Predictions of a model fitted to DFT for possibly hypothetical materials (not simulated directly).

1. Co1 La16 Pt1 Sn4 (space group P1, no. 1): ML-r2SCAN plasma frequency ωp 1.4 eV
2. Co2 Mn1 Zn4 (space group I4/mmm, no. 139), (001) facet: ML-r2SCAN WF 3.9 eV
3. Ag14 Al1 B28 Cu4 Sc22 (space group Pm, no. 6): ML-r2SCAN plasma frequency ωp 2.4 eV
4. Bi2 O1 S2 (space group P4/nmm, no. 129), nitrogen replacing oxygen (N_O): ML-DD-RSH-CAM (remark: further charges may be stable) (+1/0) charge transition level above the VBM 0.1 eV